A fitted model's guesses for real and hypothetical materials

Compound, Theory, Remark, Static dielectric constant
a-Nb0.79Ge0.1Si0.11O2.395, ML-r2SCAN, a learned potential made the glass, 17.6
a-Zr0.57Al0.26Ti0.13Hf0.04OxNy (N/(N+O) = 0.05), ML-r2SCAN, a learned potential made the glass, 20.6
amorphous Al49Hf21Sr20Sc10 oxide, ML-r2SCAN, a learned potential made the glass, 12.2
amorphous Al65Hf19Zn16 oxide, ML-r2SCAN, a learned potential made the glass, 11.3
a-Cu12Ge25Se41Te22, ML-r2SCAN, a learned potential made the glass, 15.2
a-Si0.79La0.14Al0.07O1.895, ML-r2SCAN, a learned potential made the glass, 6.23
a-Ge0.55Zr0.32La0.13O1.935, ML-r2SCAN, a learned potential made the glass, 13.6
a-Ti0.67Nb0.16Te0.14Ta0.03O2.095, ML-r2SCAN, a learned potential made the glass, 28.0
a-(HfO₂)₀.₇₅(Nb₂O₅)₀.₁₉₄(Bi₂O₃)₀.₀₅₆, ML-r2SCAN, a learned potential made the glass, 20.9
amorphous Ta75Nb25 oxide, ML-r2SCAN, a learned potential made the glass, 20.5
a-Al15Hf8Se77, ML-r2SCAN, a learned potential made the glass, 10.7
a-Zr0.39Ti0.34Ta0.14Nb0.13O2.135, ML-r2SCAN, a learned potential made the glass, 24.5
a-Ge27S41Sb15Se17, ML-r2SCAN, a learned potential made the glass, 13.8
a-B0.62Mg0.26Si0.12O1.43, ML-r2SCAN, a learned potential made the glass, 5.18
a-Si0.47P0.28La0.13Ca0.12O1.955, ML-r2SCAN, a learned potential made the glass, 6.94
a-Ca0.62Zr0.29Sn0.09O1.38, ML-r2SCAN, a learned potential made the glass, 16.1
a-Hf0.74Ga0.14In0.12O1.87, ML-r2SCAN, a learned potential made the glass, 17.7
amorphous Zn64As26La10 oxide, ML-r2SCAN, a learned potential made the glass, 13.2
a-Ta0.56Sn0.38Ti0.06O2.28, ML-r2SCAN, a learned potential made the glass, 16.7
a-Ge11Nb10Te79, ML-r2SCAN, a learned potential made the glass, 30.2
a-P0.39Al0.36Hf0.25OxNy (N/(N+O) = 0.9), ML-r2SCAN, a learned potential made the glass, 13.2
amorphous Nb18Ge15Te61Se6, ML-r2SCAN, a learned potential made the glass, 22.9
amorphous Si65B28K7 oxide, ML-r2SCAN, a learned potential made the glass, 4.15
a-Zr0.75Ba0.14Al0.11OxNy (N/(N+O) = 0.49), ML-r2SCAN, a learned potential made the glass, 23.7
a-Hf0.45Al0.33Si0.17Zr0.05O1.835, ML-r2SCAN, a learned potential made the glass, 12.7
a-Al0.55La0.27Ca0.18O1.41, ML-r2SCAN, a learned potential made the glass, 13.7
a-As16Ge12Se72, ML-r2SCAN, a learned potential made the glass, 8.9
a-Zr0.54Ti0.26Si0.2O2, ML-r2SCAN, a learned potential made the glass, 18.7
a-Nb0.96Ta0.04O2.5, ML-r2SCAN, a learned potential made the glass, 24.6
a-Si0.48Al0.39Mg0.13O1.675, ML-r2SCAN, a learned potential made the glass, 6.07
a-Zn0.5Mg0.28Ga0.22O1.11, ML-r2SCAN, a learned potential made the glass, 11.3
a-Hf0.73Y0.27OxNy (N/(N+O) = 0.08), ML-r2SCAN, a learned potential made the glass, 20.0